{"compound": "Al4P6N12S", "space_group": "I-43m", "system": "(100) facet, from the bulk band edges", "method": "ML-r2SCAN", "ionisation energy [eV]": 6.9}
{"compound": "C5H9N9", "space_group": "P21/m", "system": "(10-1) facet, from the bulk band edges", "method": "ML-HSE06", "ionisation energy [eV]": 6.8}
{"compound": "Fe3CoLi4O8", "space_group": "Pmma", "system": "(001) facet, from the bulk band edges", "method": "ML-HSE06", "ionisation energy [eV]": 5.7}
{"compound": "Cs2TlIBr2", "space_group": "I4/mmm", "system": "(112) surface, from the bulk band edges", "method": "ML-r2SCAN+rVV10", "ionisation energy [eV]": 5.1}
{"compound": "CuSiAsS", "space_group": "R3m", "system": "(11-20) facet, from the bulk band edges", "method": "ML-r2SCAN", "ionisation energy [eV]": 4.8}
{"compound": "YOF", "space_group": "P4/nmm", "system": "(100) facet, from the bulk band edges", "method": "ML-r2SCAN", "ionisation energy [eV]": 5.6}
{"compound": "Sr2AlRuO6", "space_group": "R-3m", "system": "(10-14) surface, from the bulk band edges", "method": "ML-r2SCAN", "ionisation energy [eV]": 5.7}
{"compound": "ordered NaGa0.5Al0.5S2", "space_group": "I-4", "system": "(211) facet, from the bulk band edges", "method": "ML-r2SCAN+rVV10", "ionisation energy [eV]": 6.4}
{"compound": "TbBr3", "space_group": "P63/m", "system": "(0001) facet, from the bulk band edges", "method": "ML-HSE06", "remark": "4f levels left out", "ionisation energy [eV]": 7.9}
{"compound": "K12Rb2V12O37", "space_group": "P-3m1", "system": "(10-11) surface, from the bulk band edges", "method": "ML-r2SCAN", "ionisation energy [eV]": 6.2}
{"compound": "HfBaSi2O7", "space_group": "P21/c", "system": "(100) facet, from the bulk band edges", "method": "ML-HSE06", "ionisation energy [eV]": 8.1}
{"compound": "CdPoSb2O8", "space_group": "I4/mmm", "system": "(102) facet, from the bulk band edges", "method": "ML-r2SCAN", "ionisation energy [eV]": 7.1}
{"compound": "Rb2Zn2O3", "space_group": "C2/m", "system": "(11-1) surface, from the bulk band edges", "method": "ML-r2SCAN", "ionisation energy [eV]": 3.1}
{"compound": "ZnHo2S4", "space_group": "Pnma", "system": "(100) facet, from the bulk band edges", "method": "ML-HSE06", "remark": "4f levels left out", "ionisation energy [eV]": 7.2}
{"compound": "Sc2S3", "space_group": "Pnma", "system": "(101) facet, from the bulk band edges", "method": "ML-r2SCAN+rVV10", "ionisation energy [eV]": 6.2}
{"compound": "Nb3ZrO6", "space_group": "R-3", "system": "(21-34) facet, from the bulk band edges", "method": "ML-r2SCAN", "ionisation energy [eV]": 3.8}
{"compound": "PbCs4F6", "space_group": "R-3c", "system": "(10-10) facet, from the bulk band edges", "method": "ML-r2SCAN", "ionisation energy [eV]": 4.8}
{"compound": "La6O8Se", "space_group": "R-3", "system": "(01-12) facet, from the bulk band edges", "method": "ML-r2SCAN", "ionisation energy [eV]": 4.2}
{"compound": "Ta3ScN6", "space_group": "P21/m", "system": "(10-3) facet, from the bulk band edges", "method": "ML-HSE06", "ionisation energy [eV]": 6.1}
{"compound": "SnCr2Ag2S6", "space_group": "C2/m", "system": "(31-1) facet, from the bulk band edges", "method": "ML-r2SCAN", "ionisation energy [eV]": 6.0}
{"compound": "Sb2SiO5", "space_group": "Fddd", "system": "(001) facet, from the bulk band edges", "method": "ML-r2SCAN+U", "ionisation energy [eV]": 5.6}
{"compound": "Mo3RbCsO10", "space_group": "P-1", "system": "(001) facet, from the bulk band edges", "method": "ML-HSE06", "ionisation energy [eV]": 7.5}
{"compound": "ErHo2TeS4", "space_group": "P-1", "system": "(010) facet, from the bulk band edges", "method": "ML-HSE06", "remark": "4f levels left out", "ionisation energy [eV]": 5.6}
{"compound": "Zn3Y4Ca2BaO12", "space_group": "C2", "system": "(20-1) facet, from the bulk band edges", "method": "ML-HSE06", "ionisation energy [eV]": 5.7}